Machine-learning estimates, not calculations

Q: What does ML-predicted r²SCAN+rVV10 give for P3̄m1 TiTe₂(0001) on P6₄22 TaSi₂(101̄0)?
A: The ideal work of separation is 1.31 J/m².

Q: What does ML-predicted r²SCAN+rVV10 give for I4/mmm In(001) on P1̄ HfZrO₄(001) [baddeleyite (001)] (remark: this method failed a lab check: work of separation)?
A: The ideal work of separation is 0.58 J/m².

Q: What does ML-predicted r²SCAN+rVV10 give for Cmcm NbB(001) on P6̄m2 WC(101̄0)?
A: The ideal work of separation is 4.21 J/m².

Task: estimate the ML-predicted r²SCAN+rVV10 result for P63/mcm Hf5Ge3(0001) on R-3m RbErS2(0001) (remark: this method failed a lab check: work of separation).
Answer: ideal work of separation 0.78 J/m²

Task: estimate the ML-predicted r²SCAN+rVV10 result for Pmn2₁ WTe₂(001) on P6₃/mmc Tc(0001).
Answer: ideal work of separation 1.68 J/m²

Q: What does ML-predicted r²SCAN+rVV10 give for I4̄2d ZnCN₂(100) on C2/m Al₂O₃(100)?
A: The ideal work of separation is 0.56 J/m².

Q: What does ML-predicted r²SCAN+rVV10 give for P-6m2 WN(10-12) on Pm-3m CuAu3(111)?
A: The ideal work of separation is 3.6 J/m².

Task: estimate the ML-predicted r²SCAN+rVV10 result for Pm-3m HfRu(110) on Pm-3m CoAl(110).
Answer: ideal work of separation 4.39 J/m²

Task: estimate the ML-predicted r²SCAN+rVV10 result for the anti-anatase-type Mo₂N(001)/Ba(110) interface (remark: this method has passed no lab check, and failed one on pairs that react).
Answer: ideal work of separation 1.63 J/m²

Task: estimate the ML-predicted r²SCAN+rVV10 result for I4/mcm Fe2B(101) on Fm-3m CoSi2(111).
Answer: ideal work of separation 3.86 J/m²

Task: estimate the ML-predicted r²SCAN+rVV10 result for Fd3̄m Pd₁₃Te₃(100) on I4/mcm KN₃(001) (remark: this method failed a lab check: work of separation).
Answer: ideal work of separation 0.59 J/m²

Task: estimate the ML-predicted r²SCAN+rVV10 result for Pm3̄m LuMg(111) on I4̄2d AgGaTe₂(110) (remark: this method failed a lab check: work of separation).
Answer: ideal work of separation 2.42 J/m²

Task: estimate the ML-predicted r²SCAN+rVV10 result for the anti-CdI2-type Nb₂C(011̄2)/Be(0001) interface (remark: this method has passed no lab check, and failed one on pairs that react).
Answer: ideal work of separation 3.2 J/m²

Task: estimate the ML-predicted r²SCAN+rVV10 result for I4̄2d CuInS₂(110) on P6₃/mmc TlInS₂(0001).
Answer: ideal work of separation 0.31 J/m²

Task: estimate the ML-predicted r²SCAN+rVV10 result for P6₃/m Ti₃Se₄(112̄0) on Pnma PtGe(001).
Answer: ideal work of separation 0.88 J/m²

Task: estimate the ML-predicted r²SCAN+rVV10 result for Pm-3n Nb3Au(110) on P63/mmc Ti2GaC(10-10).
Answer: ideal work of separation 3.41 J/m²

Task: estimate the ML-predicted r²SCAN+rVV10 result for P4₁2₁2 Ti₅Si₄(001) on Fm3̄m K₂PtCl₆(100) (remark: this method failed a lab check: work of separation).
Answer: ideal work of separation 1.83 J/m²

Q: What does ML-predicted r²SCAN+rVV10 give for Fd3̄m TiW(110) [bcc (110)] on F4̄3m BeSe(110) (remark: this method failed a lab check: work of separation)?
A: The ideal work of separation is 2.02 J/m².

Task: estimate the ML-predicted r²SCAN+rVV10 result for Fd3̄m SrPd₂(110) on Fd3̄m Si(100) (remark: this method failed a lab check: work of separation).
Answer: ideal work of separation 3.07 J/m²

Q: What does ML-predicted r²SCAN+rVV10 give for P6/mmm YSi2(11-20) on I41/amd ThSiO4(100) (remark: this method failed a lab check: work of separation)?
A: The ideal work of separation is 0.73 J/m².

Task: estimate the ML-predicted r²SCAN+rVV10 result for Fm3̄m Th(111) on Fm3̄m BaF₂(110) (remark: this method failed a lab check: work of separation).
Answer: ideal work of separation 0.68 J/m²

Q: What does ML-predicted r²SCAN+rVV10 give for the rock salt-type TiN(110)/AgMg(110) interface (remark: this method has passed no lab check, and failed one on pairs that react)?
A: The ideal work of separation is 2.18 J/m².

Q: What does ML-predicted r²SCAN+rVV10 give for P6₃/mmc Ti(101̄0) on Fm3̄m Co₂FeAl(100)?
A: The ideal work of separation is 5.52 J/m².

Task: estimate the ML-predicted r²SCAN+rVV10 result for Fm-3m Pd(111) on C2/m NbTe2(10-1).
Answer: ideal work of separation 1.61 J/m²

Q: What does ML-predicted r²SCAN+rVV10 give for R-3c Ni3C(10-14) on Fm-3m KCl(100) (remark: this method failed a lab check: work of separation)?
A: The ideal work of separation is 0.75 J/m².

Q: What does ML-predicted r²SCAN+rVV10 give for the V-terminated cubic perovskite-type SrVO₃(001)/In(101) interface (remark: this method has passed no lab check, and failed one on pairs that react)?
A: The ideal work of separation is 0.8 J/m².

Q: What does ML-predicted r²SCAN+rVV10 give for I4̄ Ni₃P(110) on P6/mmm MgB₂(101̄1)?
A: The ideal work of separation is 2.66 J/m².

Task: estimate the ML-predicted r²SCAN+rVV10 result for Cc Cu₂GeS₃(010) on I4̄2d ZnGeP₂(100).
Answer: ideal work of separation 0.79 J/m²

Task: estimate the ML-predicted r²SCAN+rVV10 result for I4/m Nb₅Se₄(100) on P6₃/mmc Re(101̄0).
Answer: ideal work of separation 2 J/m²

Q: What does ML-predicted r²SCAN+rVV10 give for Pmmn Ag₃Sn(001) on Pnma ZrPtGe(100)?
A: The ideal work of separation is 2.76 J/m².

Task: estimate the ML-predicted r²SCAN+rVV10 result for Fm-3m HgF2(110) on I-42d CuGaSe2(110).
Answer: ideal work of separation 1.46 J/m²

Q: What does ML-predicted r²SCAN+rVV10 give for Im3̄m Ta(110) on I4/mcm CuAl₂(110)?
A: The ideal work of separation is 4 J/m².